Please note that all values here are machine-learned estimates of the indicated method's results, not actual calculations or measurements. Some random noise has been added.

The ML-estimated HSE06 prediction for the neutral-interstitial binding energy of a complex of one vacancy and one N on adjoining lattice sites in Ge (Fd-3m) with one Na atom in an interstitial position attached is 2.82 eV.
Note that the ML-estimated HSE06 binding energy (energy released when two neutral defects form a neutral pair) for a complex of substitutional Pt and substitutional Hf on the Ge site at nearest-neighbour separation in Ge (Fd-3m) is 1.4 eV.
The pairing energy (isolated neutral defects minus neutral pair, positive if bound) for the first-neighbour pair formed by substitutional Li on the Ge site and substitutional Al on the Ge site in SiGe (F-43m), according to ML-estimated HSE06, is 0.7 eV.
With exchange and correlation described by ML-estimated HSE06, the neutral complex binding energy for the As-on-Si substitution and Ru occupying one Ge site on neighbouring sites in SiGe (F-43m) is 1.6 eV.
Turning to an interstitial Ti atom immediately neighbouring one Fe atom in place of a host Si atom in Si (Fd-3m) (remark: all defects neutral), the ML-estimated HSE06 pairwise binding energy amounts to 2.8 eV.
Modelling a cluster of two Sn substituted next to a vacancy in silicon with one Cr atom in an interstitial position attached (remark: all defects neutral) with ML-estimated HSE06, one finds that the interstitial-to-cluster binding energy is 2.0 eV.
In the case of the Zn interstitial attached to a vacancy with four Ga on neighbouring lattice sites in silicon, the interstitial binding energy (relative to the existing neutral cluster and a distant neutral interstitial, positive if bound) from ML-estimated HSE06 is 2.7 eV.
